Estimated by a model fitted to DFT

{"compound": "polar orthorhombic hafnium oxide", "space_group": "Pca21", "system": "yttrium dopant on a hafnium site complexed with a tungsten dopant on a hafnium site", "method": "ML-HSE", "remark": "shallow levels aren't counted", "(-4/-5) defect level above the top of the valence band [eV]": 5.52}
{"compound": "alpha-Al2O3", "space_group": "R-3c", "system": "Ga on Al's site next to N on O's site", "method": "surrogate HSE", "remark": "shallow levels aren't counted", "(-1/-3) defect level above the top of the valence band [eV]": 8.05}
{"compound": "4H-silicon carbide", "system": "interstitial nitrogen complexed with a hydrogen dopant on a carbon site", "method": "ML-HSE", "remark": "shallow levels aren't counted", "(+2/+1) defect level above the top of the valence band [eV]": 0.5}
{"compound": "α-quartz silica", "system": "interstitial copper complexed with a lithium dopant on a silicon site", "method": "surrogate HSE", "remark": "shallow levels aren't counted", "(-1/-2) defect level above the top of the valence band [eV]": 4.37}